Approximate values from a learned model for real and hypothetical materials

PtS2 (space group #164), H interstitial defect
functional: ML-r2SCAN+rVV10 with HSE06 band edges
remark: further charges may be stable
(+/0) defect level below the bottom of the conduction band: 0.4 eV

Ta2NiRuSn2 (space group #122), Sb incorporated on the Sn sublattice
functional: ML-DFT-HSE06
remark: further charges may be stable
(+/0) defect level below the bottom of the conduction band: 0.0 eV